Formula & Space group & Case & Method & Result \\
\hline
zinc aluminum selenide (ZnAl2Se4) & C2/m, monoclinic & (0 1 0) face & ML-r²SCAN+rVV10 & E_surf 0.43 J/m^2 \\
Yb2OSe2 & P4/nmm, tetragonal & Yb_i diffusion, ion charge: 3, path: the easiest & ML-HSE06 on a learned potential's paths & migration energy 0.93 eV \\